Estimates, from a fitted model

Rb<sub>3</sub>TaS<sub>8</sub> exhibits an ML-estimated highest phonon frequency of 536 cm⁻¹.

Importantly, the ML-estimated highest zone-centre phonon frequency of Na<sub>2</sub>PbCl<sub>6</sub> (sodium hexachloroplumbate) [Fm-3m] is 290 wavenumbers.